However they are worded, all statements below give machine-learned estimates of the named method's results, not calculations or measurements. Some random noise has been added.

For Nb(110) in contact with anti-CdI2-type Ta2C(0001) across an interface containing 4.2e14 atoms/cm² of Cl (remark: this method has passed no lab check, and failed one on pairs that react), the relaxed separation energy per unit area at the ML-predicted r2SCAN+rVV10 level of theory is 2.0 J/m2.
What does ML-predicted r2SCAN give for the segregation energy (dopant energy at the best interface site minus that inside the semiconductor) of an interface between Tl (hcp) and Ge(110) containing the Hf_i defect (remark: an idealized interface)? about -1.7 eV.
In the case of a pair of adjacent defects in Si3N4 (P63/m) comprising As substituting for Si and a vacancy on the N sublattice, the neutral-pair binding energy (positive when the pair is more stable than its separate neutral parts) from ML-predicted HSE06 is 3.2 eV.
Checked the ML-predicted HSE06 neutral-state binding energy for Ru substituting for Ge and Br on the Ge sublattice side by side in SiGe and got 1.6 eV.
ML-predicted r2SCAN+rVV10 | the Au(001)/rhombohedral MoB2-type MoB2(10-14) interface after the addition of Zr at 0.56 monolayer coverage (remark: this method has passed no lab check, and failed one on pairs that react) | relaxed separation work | 3.8 J/m²
Question: For the Mg(0001)/B-ended aluminium diboride-type ScB2(11-21) interface after the addition of Cl at an areal density of 7.2 nm^-2 (remark: not checked against measurements), what is the relaxed separation work (lower of the values for leaving the impurity on the film or on the substrate) in ML-predicted r2SCAN? Answer: 1.96 J/m².
ML-predicted HSE06 pair dissociation energy (energy needed to split the neutral pair into isolated neutral defects) for monoclinic ZrO2 with Bi substituting for O sitting right next to Ge substituting for Zr: 2.3 eV.
Modelling the Nb(110)/S-ended 211 MAX-type Ti2SC(0001) stack with 9.0 H atoms per square nanometre between the layers (remark: this method has passed no lab check, and failed one on pairs that react) with ML-predicted r2SCAN+rVV10, one finds that the relaxed film-substrate work of separation is 1.9 J/m².
The entry for the 1NN complex of B at an interstitial site with the Mo_Ge substitutional defect in Ge (Fd-3m) (remark: all defects neutral) records the ML-predicted HSE06 binding energy as about 2.6 eV.
The ML-predicted r2SCAN data give the relaxed separation work (lower of the values for leaving the impurity on the film or on the substrate) for an interface holding an amount of N equivalent to 0.35 ML between Au(111) and Mo-ended Mo3Si(001) (A15 structure) (remark: not checked against measurements) as about 1.40 J/m2.
As for Ti on the In sublattice as a nearest neighbour of Pt at an interstitial site in InGaZnO4, the neutral binding energy (referenced to the two isolated neutral defects, positive if pairing is favoured) with ML-predicted HSE06 comes out at about 0.64 eV.
The binding energy for substitutional C on the Zn site and the Fe interstitial side by side in ZnSe (F-43m) (remark: all defects neutral), according to ML-predicted HSE06, is 4.4 eV.
